formula  space group  case  functional  workfunction [eV]
Ag6InSb  Pmm2  (110) surface  ML-r2SCAN  4.35
LiRhGe2  Fm-3m, cubic  (331) surface plane  ML-r²SCAN+rVV10  3.83